Estimated by a model fitted to DFT

{"compound": "3C-carborundum", "space_group": "F-43m, no. 216", "system": "interstitial vanadium diffusion, charge state +3", "method": "ML-predicted HSE06", "migration barrier [eV]": 2.88}
{"compound": "polar orthorhombic hafnium dioxide", "space_group": "Pca2_1, no. 29", "system": "diffusion of hafnium-site lutetium via hafnium vacancies, charge state -5", "method": "ML-r2SCAN", "migration barrier [eV]": 2.94}